Machine-learning estimates, not calculations

| crystal | space group | case | functional | migration barrier [eV] |
|---|---|---|---|---|
| Sc2O3 | Ia-3 | Sb migration by the interstitial mechanism, bixbyite, charge +5 | ML-predicted r²SCAN | 2.41 |
| fluorite-type CaF$_{2}$ | - | diffusion of interstitial vanadium, q=+1 | estimated r²SCAN | 1.62 |
| polar orthorhombic HfO$_{2}$ | - | diffusion of interstitial Mn, q=+1 | ML-r²SCAN | 2.38 |
| bixbyite In$_{2}$O$_{3}$ | - | diffusion of In-site Ta via In vacancies, q=-2 | estimated r²SCAN | 2.86 |
| CdTe | F-43m | Se migration by the interstitial mechanism, zinc-blende, charge 0 | ML-r²SCAN | 0.64 |
| zinc-blende GaP | - | diffusion of interstitial Ge, q=+1 | ML-r²SCAN | 1.04 |
| hexagonal BN | - | diffusion of interstitial Ru, q=+2 | ML-predicted r²SCAN | 0.81 |
| SiO2 | P3221 | Cr migration by the interstitial mechanism, α-quartz, charge +3 | estimated HSE06 | 0.53 |
| 3C-SiC | - | diffusion of Si-site Y via Si vacancies, q=-2 | ML-estimated r²SCAN | 4.04 |
| WSe2 | P63/mmc | P migration by the interstitial mechanism, bulk 2H, charge +3 | ML-r²SCAN | 1.55 |
| Cu2O | Pn-3m | B migration by the interstitial mechanism, cuprite, charge +3 | ML-estimated r²SCAN | 0.89 |
| SnO2 | P42/mnm | Mn migration by the interstitial mechanism, rutile, charge +4 | estimated r²SCAN | 0.89 |